Estimated by a model fitted to DFT

Task: estimate the ML-predicted r²SCAN+rVV10 result for CuAu(101) on NbB(010) (CrB structure) (remark: this method has passed no lab check, and failed one on pairs that react).
Answer: work of separation W_sep 3.51 J/m^2

Q: What does ML-predicted r²SCAN+rVV10 give for cubic Ba3SnO (111)/monoclinic PbTi3O7 (001) (remark: this method failed a lab check: work of separation)?
A: The work of separation W_sep is 1.92 J/m^2.